{"formula": "monoclinic K₃AcLu₂S₆", "sg": "C2/m, monoclinic", "xc": "ML-r2SCAN + spin-orbit coupling", "r2SCAN gap with SOC [eV]": 2.88}